Machine-learning estimates, not calculations

At the ML-estimated HSE06 level, the N_Al-Nb_Al complex in w-AlN shows a binding energy of the -3 complex of 2.46 eV.
At the ML-predicted r2SCAN level, interstitial Ni diffusion in ZrO2 [P42/nmc] (tetragonal, charge +2) shows a rate-limiting migration barrier of 2.28 eV.